A fitted model's guesses for real and hypothetical materials (not simulated directly).

amorphous C23Si39H38 at 1.914 g/cm³ by ML-r²SCAN+rVV10 (remark: a learned potential made the glass; the potential biases the coordination) => mean coordination 4
amorphous Co68Ti19B13 by ML-r²SCAN (remark: a learned potential made the glass) => mean coordination 12
amorphous Ge31Sb24Nb16Te29 by ML-r²SCAN+rVV10 (remark: a learned potential made the glass) => mean coordination 4
amorphous Si27C23N41H9 (at.%, ρ = 2.996 g/cm³) by ML-r²SCAN+rVV10 (remark: a learned potential made the glass; the potential biases the coordination) => mean coordination 3
amorphous Zn18Te82 by ML-r²SCAN+rVV10 (remark: a learned potential made the glass) => mean coordination 3
amorphous Fe45B20Cr24Mo11 by ML-r²SCAN (remark: a learned potential made the glass) => mean coordination 12
amorphous As32Ge25Sb13Se30 by ML-r²SCAN+rVV10 (remark: a learned potential made the glass) => mean coordination 3
amorphous Ge16Si10Te74 by ML-r²SCAN+rVV10 (remark: a learned potential made the glass) => mean coordination 3
amorphous Sb3Te19Se78 by ML-r²SCAN+rVV10 (remark: a learned potential made the glass) => mean coordination 2
amorphous In28Sc34S21Se17 by ML-r²SCAN+rVV10 (remark: a learned potential made the glass) => mean coordination 7
Co82P12C6 glass by ML-r²SCAN (remark: a learned potential made the glass) => mean coordination 12
amorphous Ga45Al26N29 (ρ = 3.011 g/cm³) by ML-r²SCAN+rVV10 (remark: a learned potential made the glass; the potential biases the coordination) => mean coordination 4
amorphous Zr53Si11B36 by ML-r²SCAN (remark: a learned potential made the glass) => mean coordination 11
Fe47Ni34Nb12C7 glass by ML-r²SCAN (remark: a learned potential made the glass) => mean coordination 12
Co81Ti7Si12 glass by ML-r²SCAN (remark: a learned potential made the glass) => mean coordination 13
amorphous Ge28Sb19Te40Se13 by ML-r²SCAN+rVV10 (remark: a learned potential made the glass) => mean coordination 3
amorphous Si3Te43Se54 by ML-r²SCAN+rVV10 (remark: a learned potential made the glass) => mean coordination 2
Ni52Y48 glass by ML-r²SCAN (remark: a learned potential made the glass) => mean coordination 12
Ir47Ta34W19 glass by ML-r²SCAN (remark: a learned potential made the glass) => mean coordination 12
amorphous Zr37Co22Cu24Ni17 by ML-r²SCAN (remark: a learned potential made the glass) => mean coordination 12
amorphous Ti11B76P13 by ML-r²SCAN (remark: a learned potential made the glass) => mean coordination 8
amorphous Ni67Mo24Zn9 by ML-r²SCAN (remark: a learned potential made the glass) => mean coordination 12
amorphous Si15As68Se17 by ML-r²SCAN+rVV10 (remark: a learned potential made the glass) => mean coordination 3
amorphous Si9Te91 by ML-r²SCAN+rVV10 (remark: a learned potential made the glass) => mean coordination 2
Fe56Co16Zr6B22 glass by ML-r²SCAN (remark: a learned potential made the glass) => mean coordination 12
amorphous Ge40Te29Se31 by ML-r²SCAN+rVV10 (remark: a learned potential made the glass) => mean coordination 3
amorphous Hf71Co18Ni6Ta5 by ML-r²SCAN (remark: a learned potential made the glass) => mean coordination 12
amorphous La72N28 (ρ = 2.971 g/cm³) by ML-r²SCAN+rVV10 (remark: a learned potential made the glass; the potential biases the coordination) => mean coordination 7
amorphous Ge50Sb16Se16S18 by ML-r²SCAN+rVV10 (remark: a learned potential made the glass) => mean coordination 3
amorphous Co43Zr36Cu16W5 by ML-r²SCAN (remark: a learned potential made the glass) => mean coordination 12
amorphous Ga31Sb33Se36 by ML-r²SCAN+rVV10 (remark: a learned potential made the glass) => mean coordination 3
amorphous Al57Ag11Te32 by ML-r²SCAN+rVV10 (remark: a learned potential made the glass) => mean coordination 5